Q: What does ML-r2SCAN+rVV10 with HSE06 band edges give for Ta(110) on an Y2O3(110) substrate?
A: The Schottky barrier height for electrons is 1.5 eV.

Q: What does ML-DFT (r2SCAN) give for Ni2In on InGaP2(110)?
A: The interface energy is 0.1 J/m2.